Rough figures, taken from calculations and perturbed at random

Calculations on the Sn_In-V_In pair in In0.5Ga0.5As, with In and Ga in alternate (001) planes (the real alloy is mostly random) with approximate HSE06 (remark: Sn_In–v_In can rearrange into a lower defect) yield a transition level above valence band (0/-1) of 0.06 eV.
Calculations on the first-neighbour pair formed by substitutional Ca on the Y site and substitutional Zr on the Y site in bixbyite Y2O3 with approximate HSE06 yield a ε(+1/0) referenced to the valence band edge of 0.17 eV.
With approximate HSE06, we obtain for Sc substituting for Hf and F substituting for O side by side in HfZrO4 (Pc) (an ordered alloy) a transition level above valence band (+1/0) of 0.48 eV.
With approximate HSE06, we obtain for a complex of Zr substituting for Al and Zr in place of one Al atom in α-Al2O3 a transition level above valence band (-1/-2) of 7.38 eV.
With approximate HSE06, we obtain for Sn at a Zn site in wurtzite ZnO (P63mc) (remark: at or just beyond a band edge in HSE06) an energy of the +1/0 transition above the valence band top of 2.32 eV.
Calculations on a single Mg atom replacing B and C at a site normally held by B side by side in cubic BN with approximate HSE06 yield an energy of the 0/-2 transition above the valence band top of 5.59 eV.
Calculations on a nearest-neighbor pair of Ti on the Si site and C substituting for Si in beta-Si3N4 (P63/m) with approximate HSE06 yield a thermodynamic -1/-2 level above the valence band of 4.33 eV.
Calculations on a nearest-neighbor pair of Sc substituting for Zr and F replacing an O atom in monoclinic ZrO2 with approximate HSE06 yield a +1/0 charge-state transition energy above the VBM of -0.38 eV.
With approximate HSE06, we obtain for the first-neighbour pair formed by N at a site normally held by O and a single Ge atom replacing La in hexagonal La2O3 (remark: Ge_La–N_O(+5) may not be converged) a (+5/+3) level measured from the valence band maximum of 1.31 eV.
With approximate HSE06, we obtain for a complex of substitutional P on the C sublattice and S replacing a C atom in diamond a +2/+1 level relative to the VBM of 1.56 eV.
With approximate HSE06, we obtain for substitutional O on the As sublattice in zinc-blende GaAs (remark: the host may rearrange around O_As(-1)) a ε(+1/-1) − E_V of 0.96 eV.
With approximate HSE06, we obtain for a Fe atom at an interstitial site beside a Zn atom occupying a Si site in silicon (remark: at or just beyond a band edge in HSE06) a ε(+1/0) referenced to the valence band edge of -0.09 eV.
Calculations on a single Ca atom replacing Al and Ge occupying one Al site on neighbouring sites in wurtzite AlN (P63mc) with approximate HSE06 yield an energy of the +2/+1 transition above the valence band top of 0.24 eV.
With approximate HSE06, we obtain for P on Si's site next to P on Si's site in zircon, ZrSiO4 a thermodynamic charge transition level (0/-2) from the valence band of 6.21 eV.
Calculations on Y on Hf's site next to interstitial H in HfSiO4 (I41/amd) with approximate HSE06 yield a thermodynamic +1/0 level above the valence band of -0.02 eV.
Calculations on a vacancy on the C site paired with a H interstitial in 4H-SiC with approximate HSE06 yield a transition level above valence band (0/-1) of 2.6 eV.